Estimates, from a fitted model

For each compound: ML-estimated lattice constant a [Å]; ML-estimated formation enthalpy [eV/at.]; ML-estimated linear thermal expansivity [10⁻⁶/K]; ML-estimated Debye temperature [K]; ML-estimated Young's modulus [GPa]
BaCrSn4O10 [P4/ncc]: 7.12 -2.17 7.3 378 130
Ba₀.₄₅In₁.₅₅ [Im3̄m]: 5.110 -0.43 19.7 189 55
BaMg₂In₂ [I4/mmm]: 4.767 -0.36 19.0 226 50
Na₂.₉₉Eu₃.₀₁GaAs₄ [P6₃mc]: 7.74 -0.98 19.2 225 55
Cu₀.₈Ta₀.₂Se₂ [P6₃/mmc]: 6.81 -0.35 12.5 206 48
Mn0.04Mg0.96HF [P42/mnm]: 4.624 -2.14 14.3 633 110
Pb₀.₃₅Sn₀.₃₅In₀.₂₉₄Al₀.₀₀₆Te [Fm3̄m]: 6.50 -0.35 20.8 172 54
La₆AgOsF₁₂ [R3̄]: 10.46 -3.45 15.3 258 71
Al₂MoO₆ [P4₂/mnm]: 4.442 -2.74 6.9 825 350
HNdO2 [P63/mmc]: 4.235 -2.82 11.5 356 100
La₃Pt [Pm3̄m]: 6.58 -0.67 11.0 146 42
Al₃Ni₀.₄Pd₁.₆ [P3̄m1]: 4.355 -0.76 11.5 444 190
Mn₀.₈₃Ge₀.₈₅₅₆Si₀.₀₇₄₄Bi₁.₉₉Te₅ [P3̄m1]: 4.315 -0.25 15.9 159 49
ClK₂YbNb₂O₈ [P3̄m1]: 5.543 -2.79 13.3 342 90
Sb₉Sr₁₂O₂₀F₂₉ [I4/m]: 7.17 -3.01 15.2 337 90
SrLiMn₂F₇ [Fd3̄m]: 7.60 -3.32 17.5 378 69